Machine-learning estimates, not calculations

[ML-r²SCAN+rVV10] P-3m1 HfS2(0001)/I41/amd YVO4(100) interface: ideal work of separation (W_sep) = 0.34 J m-2
[ML-r²SCAN+rVV10] Pm-3m YPt3(100)/Cmce BaB2Se6(001) interface (remark: this method failed a lab check: work of separation): ideal work of separation (W_sep) = 1.33 J m-2
[ML-r²SCAN+rVV10] Pm-3m YPd3(110)/Pm-3m SrZrO3(100) interface (remark: this method failed a lab check: work of separation): ideal work of separation (W_sep) = 1.8 J m-2
[ML-r²SCAN+rVV10] P63/mmc Cd(0001) on Fm-3m PtIn2(110): ideal work of separation (W_sep) = 1.34 J m-2
[ML-r²SCAN+rVV10] I4/mmm In(101)/P42/mnm MnO2(100) interface (remark: this method failed a lab check: work of separation): ideal work of separation (W_sep) = 1.32 J m-2
[ML-r²SCAN+rVV10] Pm-3m ScPt3(111)/Fm-3m Pd(111) interface: ideal work of separation (W_sep) = 4.1 J m-2
[ML-r²SCAN+rVV10] P-6m2 MoP(10-10)/I4/mcm Co2B(101) interface: ideal work of separation (W_sep) = 3.75 J m-2
[ML-r²SCAN+rVV10] Pd(001) on top of ZnAl2O4(001) (remark: this method failed a lab check: a work of adhesion's change between two substrates): separation work = 1.2 J m-2
[ML-r²SCAN+rVV10] P63/mmc Ru(10-10)/I4/mcm Ta2Si(101) interface: ideal work of separation (W_sep) = 5.22 J m-2
[ML-r²SCAN+rVV10] P41212 TeO2(101) on F-43m LuNiSb(110): ideal work of separation (W_sep) = 1.75 J m-2
[ML-r²SCAN+rVV10] P63mc ZnO(10-10)/R-3c IrF3(01-12) interface: ideal work of separation (W_sep) = 1.41 J m-2
[ML-r²SCAN+rVV10] Pt(001) on top of Ta2C(0001) (remark: this method has passed no lab check, and failed one on pairs that react): separation work = 6.9 J m-2
[ML-r²SCAN+rVV10] I-42d CuGaS2(103)/P2/c ScNbO4(110) interface: ideal work of separation (W_sep) = 0.61 J m-2
[ML-r²SCAN+rVV10] Pm-3m ScPd3(110) on P4/mcc NbTe4(110): ideal work of separation (W_sep) = 2.15 J m-2
[ML-r²SCAN+rVV10] Li(110) on top of LiF(001) (remark: this method failed a lab check: a work of adhesion's change between two substrates): separation work = 0.37 J m-2
[ML-r²SCAN+rVV10] P63/mmc Os(10-11) on C2/c SrGa4O7(100) (remark: this method failed a lab check: work of separation): ideal work of separation (W_sep) = 2.67 J m-2
[ML-r²SCAN+rVV10] P-4m2 HgCdTe2(001) [zincblende (100)] on F-43m InSb(100): ideal work of separation (W_sep) = 1 J m-2
[ML-r²SCAN+rVV10] P-3m1 ZrTe2(0001)/R32 Ni3S2(10-11) interface: ideal work of separation (W_sep) = 0.54 J m-2
[ML-r²SCAN+rVV10] Fm-3m Pt(100)/P-3m1 Sb2Te(0001) interface: ideal work of separation (W_sep) = 2.5 J m-2
[ML-r²SCAN+rVV10] Pm-3m TaIr3(100)/Pm-3m TlBr(110) interface (remark: this method failed a lab check: work of separation): ideal work of separation (W_sep) = 1.27 J m-2
[ML-r²SCAN+rVV10] I4/mcm Nb5Ge3(110) on Fd-3m YNi2(100): ideal work of separation (W_sep) = 3.5 J m-2
[ML-r²SCAN+rVV10] Pm-3m LaZn(110)/Pnma Ca2Sn(001) interface (remark: this method failed a lab check: work of separation): ideal work of separation (W_sep) = 1.18 J m-2
[ML-r²SCAN+rVV10] Pnnm Bi2O2S(110)/P-6m2 GaSe(0001) interface: ideal work of separation (W_sep) = 0.26 J m-2
[ML-r²SCAN+rVV10] Cmcm LaRh(001)/R-3m MgCN2(01-12) interface (remark: this method failed a lab check: work of separation): ideal work of separation (W_sep) = 0.81 J m-2